compound	symmetry	system	theory	remark	result
rhombohedral zirconium nitride bromide	No. 146	temperature: 300 K	ML-r²SCAN+rVV10	-	κ_lat (c axis) 1.6 W/m-K
interface between Pb(001) and SiO2(001) (α-cristobalite structure)	-	-	ML-r²SCAN+rVV10	this method failed a lab check	equilibrium contact angle 24 deg
orthorhombic NiP2TeO9	No. 62	-	ML-r²SCAN+U shifted to the HSE06 gap	-	predicted offset of the absorption onset above the band gap 0.41 eV
Na10Pd3Pt2Se15	Immm	-	ML-r2SCAN meta-GGA	-	cohesive energy per atom 3.2 eV per atom
orthorhombic GaPt2Ba	No. 59	-	ML-r2SCAN meta-GGA	-	mean imaginary dielectric constant ε₂ due to interband transitions at wavelengths of 800 to 2500 nm 24
Ba3MnZn8	R3m	-	ML-r2SCAN meta-GGA	-	d ln M/d ln V 0.3
monoclinic Pd2Os2Ta	No. 12	-	ML-r2SCAN meta-GGA	-	bare intraband plasma frequency ħω_p 4.4 eV
tetragonal Rh2EuAs2	No. 139	-	ML-r2SCAN meta-GGA	-	α_s (opaque sample) 45 %